C14H13Br5OZn [#2] | ML-r2SCAN+rVV10 | E(VB) − E(VB−1) 0.021 eV
Ba6Ti3Te2O18 [#71] | ML-r2SCAN meta-GGA | E(VB) − E(VB−1) 0.011 eV